A fitted model's guesses for materials that may not exist.

Pt₅Ag₁₂Zn₁₅Nd₂ in P4/mmm was studied in ML-DFT (r2SCAN) (remark: 4f levels left out), where its predicted band gap equals 0.00 eV.
Pt₃Sn(111) in contact with NaCl(001) was studied in ML-r2SCAN+rVV10 with HSE06 band edges, where its electron injection barrier equals 3.58 eV.